In place of calculations or measurements, all entries below give a machine-learned model's estimate of what the named method would yield. Some random noise has been added.

For a defect pair of a substitutional Ca impurity at the B site and the F interstitial in h-boron nitride, surrogate HSE06 gives the association energy (positive means attraction) for neutral defects as 1.9 eV.
Surrogate HSE06 predicts the complex binding energy (> 0 is attractive) for neutral pair from neutral constituents for the arsenic–niobium complex (As(Se)–Nb(i)) in 2H-tungsten diselenide to be about 2.02 eV.
Entry for the B interstitial at the junction of Ti5Si3 (Mn5Si3 type) and SiGe(001) (remark: an idealized interface): surrogate r2SCAN dopant segregation energy (positive if the dopant prefers the semiconductor interior to every interface site) = about -4.68 eV.
Q: What is the surrogate HSE06 pair binding energy for monolayer WSe2 with the W monovacancy sitting right next to As on the Se sublattice (remark: all defects neutral)? A: 1.2 eV.
